# A fitted model's guesses for known or invented materials (not simulated directly)

When LuCuGa2O8 (P2/c, monoclinic) is calculated with ML-r2SCAN meta-GGA, the electronic dielectric permittivity ε_el (r2SCAN meta-GGA) is 7.21.
When SrAl2P2 (P63/mmc, hexagonal) is calculated with ML-r2SCAN and r2SCAN+rVV10, the optical dielectric constant is 9.0.
We ran ML-r2SCAN meta-GGA on SiF4 (I4/mmm) and found that its optical dielectric constant is 1.87.
When La3Be3AgTe3Au2Se6 (P21/c, monoclinic) is calculated with ML-HSE06 hybrid DFT, the optical dielectric constant is 8.5.
We ran ML-r2SCAN meta-GGA on BaHg2As2 (I41/amd, tetragonal) and found that its optical dielectric constant is 10.2.
When ScGa(PO4)2 (Pmc21, orthorhombic) is calculated with ML-r2SCAN+U and HSE06, the optical dielectric constant is 2.72.
We ran ML-r2SCAN meta-GGA on SrBi2Te4 (R-3m, rhombohedral) and found that its optical dielectric constant is 13.8.
We ran ML-r2SCAN meta-GGA on Eu3Ga5O12 (Ia-3d, cubic) and found that its electronic dielectric permittivity ε_el (r2SCAN meta-GGA) is 4.15.
We ran ML-r2SCAN meta-GGA on AgAsS (C2/m, monoclinic) and found that its optical dielectric constant is 11.3.
We ran ML-r2SCAN meta-GGA on Ag2CdGeS4 (Pna21) and found that its optical dielectric constant is 6.20.
We ran ML-HSE06 hybrid DFT on CsNdNb2O7 (P4/mmm, tetragonal) and found that its optical dielectric constant is 3.95.
When YMnAlS4 (Imma) is calculated with ML-r2SCAN meta-GGA, the electronic dielectric permittivity ε_el (r2SCAN meta-GGA) is 6.09.
When GeGaSe (Pnna, orthorhombic) is calculated with ML-HSE06 hybrid DFT, the optical dielectric constant is 8.6.
When HfSeS (Pnnm, orthorhombic) is calculated with ML-r2SCAN meta-GGA, the electronic dielectric permittivity ε_el (r2SCAN meta-GGA) is 8.5.
When Ba3AlTe4 (P4/mmm, tetragonal) is calculated with ML-r2SCAN meta-GGA, the optical dielectric constant is 6.50.
We ran ML-r2SCAN meta-GGA on Li3Al3SbPTe2F2 (Pmm2, orthorhombic) and found that its electronic dielectric permittivity ε_el (r2SCAN meta-GGA) is 5.87.